Predictions of a model fitted to DFT for possibly hypothetical materials:

Ca$_{3}$WO$_{6}$ (tricalcium tungstate) (R-3, no. 148), $\mathrm{Nb_{W}}$ defect / ML-r2SCAN with HSE06 band edges (remark: further charges may be stable) / transition level above valence band (+1/0): 1.00 eV
cubic magnesium silicide, $\mathrm{Al_{Mg}}$ defect / ML-HSE06 hybrid DFT (remark: further charges may be stable) / transition level above valence band (+1/0): 0.55 eV
Ca4Ti4Se3S9 (P1), Li on Ca's site / ML-HSE06 hybrid DFT (remark: further charges may be stable) / transition level above valence band (+1/0): 0.15 eV
LuTaO$_{4}$ (lutetium tantalate) (P2/c, no. 13), $\mathrm{Ta_{i}}$ defect / ML-r2SCAN with HSE06 band edges (remark: further charges may be stable) / transition level above valence band (+1/0): 4.42 eV
NiCr$_{2}$O$_{7}$ (nickel dichromate) (Pa-3, no. 205), $\mathrm{Ni_{i}}$ defect / ML-HSE06 hybrid DFT (remark: further charges may be stable) / transition level above valence band (+1/0): 2.79 eV
Zn$_{3}$O(SO$_{4}$)$_{2}$ (zinc oxysulfate) (P2$_{1}$/m, no. 11), $\mathrm{Cl_{O}}$ defect / ML-HSE06 hybrid DFT (remark: further charges may be stable) / transition level above valence band (+1/0): 3.62 eV
ordered Sr$_{0.8}$Ca$_{0.2}$O (I4/m, no. 87), $\mathrm{Pm_{Ca}}$ defect / ML-r2SCAN with HSE06 band edges (remark: further charges may be stable; 4f levels left out) / transition level above valence band (+1/0): 4.89 eV
ordered Sc$_{0.25}$Ga$_{0.75}$N (Cm, no. 8), $\mathrm{Va_{N}}$ defect / ML-DD-RSH-CAM (remark: further charges may be stable) / transition level above valence band (+1/0): 3.24 eV
RhGeTe (Pbca, no. 61), $\mathrm{Va_{Rh}}$ defect / ML-r2SCAN with HSE06 band edges (remark: further charges may be stable) / transition level above valence band (+1/0): 0.36 eV
Cs3ZnH5 (I4/mcm), Gd on Zn's site / ML-HSE06 hybrid DFT (remark: further charges may be stable; 4f levels left out) / transition level above valence band (+1/0): 1.96 eV
CsAg5Te3 (P42/mnm), Sr on Ag's site / ML-DD-RSH-CAM (remark: further charges may be stable) / transition level above valence band (+1/0): 0.61 eV
triclinic bismuth niobate, $\mathrm{O_{i}}$ defect / ML-DD-RSH-CAM (remark: further charges may be stable) / transition level above valence band (+1/0): 1.30 eV
nickel oxide (NiO) (P4₂/mnm, No. 136), Tm substitutional on Ni / ML-r2SCAN with HSE06 band edges (remark: further charges may be stable; 4f levels left out) / transition level above valence band (+1/0): 3.18 eV
BaPt$_{4}$P$_{6}$ (C2/c, no. 15), $\mathrm{Pt_{i}}$ defect / ML-HSE06 hybrid DFT (remark: further charges may be stable) / transition level above valence band (+1/0): 0.45 eV
β-strontium imide, $\mathrm{Ag_{Sr}}$ defect / ML-r2SCAN with HSE06 band edges (remark: further charges may be stable) / transition level above valence band (+1/0): 0.68 eV
Ba$_{3}$AlO$_{3}$NH$_{2}$ (Fmm2, no. 42), $\mathrm{Va_{H}}$ defect / ML-HSE06 hybrid DFT (remark: further charges may be stable) / transition level above valence band (+1/0): 1.53 eV
Cd$_{2}$SiO$_{4}$ (cadmium orthosilicate) (Pnma, no. 62), $\mathrm{Si_{i}}$ defect / ML-DD-RSH-CAM (remark: further charges may be stable) / transition level above valence band (+1/0): 4.86 eV
InAlO$_{3}$ (P6$_{3}$/mmc, no. 194), $\mathrm{S_{O}}$ defect / ML-r2SCAN with HSE06 band edges (remark: further charges may be stable) / transition level above valence band (+1/0): 1.18 eV
C$_{44}$H$_{24}$N$_{4}$ (P-1, no. 2), $\mathrm{O_{N}}$ defect / ML-HSE06 hybrid DFT (remark: further charges may be stable) / transition level above valence band (+1/0): 0.79 eV
ordered Hf$_{0.75}$Zr$_{0.25}$O$_{2}$ (P-1, no. 2), $\mathrm{Nb_{Hf}}$ defect / ML-r2SCAN with HSE06 band edges (remark: further charges may be stable) / transition level above valence band (+1/0): 3.66 eV
Sr6SbAsCl6 (Cm), Te on As's site / ML-DD-RSH-CAM (remark: further charges may be stable) / transition level above valence band (+1/0): 2.77 eV
CaZn$_{2}$Sb$_{2}$ (P-3m1, no. 164), $\mathrm{Ho_{Ca}}$ defect / ML-HSE06 hybrid DFT (remark: further charges may be stable; 4f levels left out) / transition level above valence band (+1/0): 0.45 eV
ordered GaSb$_{0.75}$P$_{0.25}$ (Pmm2, no. 25), $\mathrm{P_{Ga}}$ defect / ML-HSE06 hybrid DFT (remark: further charges may be stable) / transition level above valence band (+1/0): 0.44 eV
KHfS$_{2}$F (P2$_{1}$/m, no. 11), vanadium replacing Hf / ML-HSE06 hybrid DFT (remark: further charges may be stable) / transition level above valence band (+1/0): 0.37 eV
Nd$_{2}$MgHfO$_{6}$ (P2$_{1}$/c, no. 14), $\mathrm{Va_{Mg}}$ defect / ML-r2SCAN with HSE06 band edges (remark: further charges may be stable; 4f levels left out) / transition level above valence band (+1/0): 1.06 eV
Fe2Mo3O12 (Pbcn), Mo on Fe's site / ML-HSE06 hybrid DFT (remark: further charges may be stable) / transition level above valence band (+1/0): 2.91 eV
ordered ZnSe$_{0.5}$Te$_{0.5}$ (R3m, no. 160), $\mathrm{Se_{i}}$ defect / ML-r2SCAN with HSE06 band edges (remark: further charges may be stable) / transition level above valence band (+1/0): 0.08 eV
Na$_{2}$CdSiAs$_{4}$ (Pmn2$_{1}$, no. 31), $\mathrm{Er_{Na}}$ defect / ML-HSE06 hybrid DFT (remark: further charges may be stable; 4f levels left out) / transition level above valence band (+1/0): 1.18 eV
GaHgPSeS$_{4}$ (I-4, no. 82), $\mathrm{S_{Ga}}$ defect / ML-HSE06 hybrid DFT (remark: further charges may be stable) / transition level above valence band (+1/0): 0.82 eV
SnTe (Pnma), F on Te's site / ML-HSE06 hybrid DFT (remark: further charges may be stable) / transition level above valence band (+1/0): 0.47 eV
ordered Mg$_{0.25}$Zn$_{0.75}$S (P-43m, no. 215), $\mathrm{Al_{Zn}}$ defect / ML-r2SCAN with HSE06 band edges (remark: further charges may be stable) / transition level above valence band (+1/0): 3.53 eV
Fe$_{2}$Al$_{4}$O$_{9}$ (P-3c1, no. 165), $\mathrm{Va_{O}}$ defect / ML-HSE06 hybrid DFT (remark: further charges may be stable) / transition level above valence band (+1/0): 2.90 eV